Estimated by a model fitted to DFT

{"compound": "TiRe(100) [Pm-3m] on a NbTe4(100) [P4/mcc] substrate", "method": "estimated r2SCAN+rVV10", "work of separation per unit area [J/m2]": 2.66}